Surrogate-model predictions

At the surrogate HSE06 level, W at a Hf site next to a Co interstitial in polar orthorhombic HfO2 in Pca21 (remark: shallow levels aren't counted) shows a position of the -6/-7 level above the VBM of 6.03 eV.
At the estimated HSE06 level, a vacant Si site in the first coordination shell of the Lu_C substitutional defect in 4H-SiC in P63mc (remark: shallow levels aren't counted) shows a -2/-3 ionization level above the VBM of 3 eV.